Neural-network predictions for materials that may not exist (not calculations):

Ca4SrP8 (C2/m, no. 12), Te-for-P substitution by ML-HSE06 (remark: further charges may be stable) -> (+/0) level relative to the valence band maximum 1.5 eV
Al3Sc(111) in contact with B-type pentoxide-structured Ta2O5(100) by ML-r2SCAN+rVV10 (remark: this method failed a lab check) -> reversible work per unit area to separate the interface into two free surfaces 1.2 J/m2
EuNa3AsBrO8 (P2/c, no. 13), at 300 kelvin by ML-r²SCAN -> lattice thermal conductivity κl in the absence of isotopic disorder 1.3 W/m-K
a-Ni89Hf11 (3.235 g/cm3) by ML-r2SCAN+rVV10 (remark: a learned potential made the glass) -> elastic modulus (E) 265 GPa
SnBeAg2Se4 (I-4, no. 82), F-for-Se substitution by ML-HSE06 (remark: further charges may be stable) -> (0/-) level relative to the valence band maximum 0.7 eV
MoSi2 on AlAs(110) by ML-r²SCAN -> interfacial energy σ 2.0 J/m2
Au2RhMg3Y3 (P-62m, no. 189) by ML-r²SCAN -> G 22 GPa
melt-quenched amorphous In0.75Mg0.25O0.473N0.602 by ML-r²SCAN (remark: a learned potential made the glass) -> low-frequency dielectric constant 17
Fdd2 PdF4(100) on Pm-3n W(110), fit 2 by ML-r2SCAN+rVV10 (remark: this method failed a lab check) -> work per unit area to separate the interface into two free surfaces 5.8 J/m2
β-Al1.5In0.25Ga0.25O3/β-Ga0.75Al1.25O3, coherently strained to (−201)-oriented β-Al0.5Ga1.5O3 by an ML model of a dielectric-dependent hybrid+SOC (remark: this method failed a lab check) -> valence band discontinuity ΔEv (positive if higher in β-Al1.5In0.25Ga0.25O3) 0.2 eV
Al2O3–crystalline TcN interface by ML-r²SCAN (remark: a learned potential made the glass; this method failed a lab check) -> effective work function 4.2 eV
Sc2Zr3Au2 (C2/m) by ML-r²SCAN -> predicted band-gap energy 0.0 eV
ZnSe2(100)/hexagonal BN(0001) heterojunction by ML-r2SCAN+rVV10 with HSE06 band edges -> valence band discontinuity ΔEv (positive if higher in ZnSe2) 1.3 eV
melt-quenched amorphous 34.2Al2O3–37.6GeO2–28.2TiO2 (mol%) by an ML model of a learned potential -> density (d) 3.4 g/cc
PbAgF4 (I4/mcm, no. 140), at 300 kelvin by ML-r²SCAN -> lattice thermal conductivity κl in the absence of isotopic disorder 1.2 W/m-K
(211)-oriented InY2SrO surface (P4/mmm, no. 123) by ML-RPBE -> RPBE adsorption energy of N -2.2 eV
omega-Hf, dilute limit of Cu doping by ML-r²SCAN -> solution enthalpy referenced to the pure solute element 0.7 eV
CuAu(101) on ZrSiO4(100) (zircon structure) by ML-r2SCAN+rVV10 with HSE06 band edges -> electron injection barrier 2.2 eV
(100)-oriented ordered In0.5Ga0.5P surface (P-4m2, no. 115) by ML-r2SCAN+rVV10 -> E_surf 0.9 J/m2
melt-quenched amorphous Ge41Se59 by ML-HSE06 (remark: a learned potential made the glass) -> predicted band gap excluding tail states 2.1 eV
ordered Ba0.8Sr1.2AtN (P-1, no. 2) by ML-r2SCAN+rVV10 -> bulk modulus B0 36 GPa
Sr4CoAsRu2O12 (P1, no. 1), at 300 kelvin by ML-r²SCAN -> lattice thermal conductivity κl in the absence of isotopic disorder 2.1 W/m-K
TiS3 monolayer/Cu(110) interface by ML-r2SCAN+rVV10 -> energy per unit area to separate the interface into unrelaxed slabs 1.5 J/m2
(101)-oriented Al2Ca4N surface (I41/amd, no. 141) by ML-r²SCAN -> E_surf 0.8 J/m2
Ba4Ru3O10 (Cmce) by ML-r²SCAN -> hole effective mass mp* 6 m_0
TlSbAs2O8 (P-3, no. 147) by ML-r²SCAN -> bulk modulus B0 32 GPa
ZrMo2 on InGaAs2(001) by ML-r2SCAN with HSE06 band edges (remark: this method failed a lab check) -> electron injection barrier -0.1 eV
Bi2Se3 monolayer/Ta(110) interface by ML-r2SCAN+rVV10 with HSE06 band edges (remark: this method failed a lab check) -> electron injection barrier -0.4 eV
VSr2O4F (Pna21, no. 33) by ML-HSE06 -> electronic dielectric constant 2.9
HfMg2Sn3O10 (P-1) by ML-HSE06 (remark: without LO-TO splitting) -> highest optical phonon frequency at Γ 759 cm^-1
AlLaSi2 (Cmcm, no. 63) by ML-PBEsol+SOC -> ρ(300 K) 29 μΩ·cm
Zr2AlTi3 (Amm2), (001) surface by an ML model of the study of adsorption in HSE06 (starting from r2SCAN's structures) -> HSE06 ΔE_ads(H) -1.2 eV